These calculated values have been blurred a little, so none is exact

The Ca–Sn complex (Ca(Hf)–Sn(Hf)) in monoclinic HfO₂ was studied in approximate HSE06 (remark: some electrons of Ca_Hf–Sn_Hf(-4) may be the host's own), where its transition level (-4/-2) above Ev equals 5.29 eV.
Te migration by the vacancy mechanism in Si in Fd-3m (diamond-cubic, on Si's site, paired with a vacancy of Si, charge 0, unpaired electrons: 2) was studied in approximate r2SCAN (remark: If the spin changes on the way, to 0 unpaired electrons, the barrier in r2SCAN could be as low as 1.95 eV; If the spin changes on the way, to 0 unpaired electrons, the barrier in HSE06 could be as low as 1.97 eV), where its migration barrier for 3D percolation equals 2 eV.
The Ca–O complex (Ca(Al)–O(N)) in AlN was studied in approximate HSE06, where its donor level (0/+1) above Ev equals 0.79 eV.
Diffusion of interstitial As in 4H-SiC in P6₃mc (+3 charge state) was studied in approximate r2SCAN, where its Em in the (0 0 1) plane equals 2.25 eV.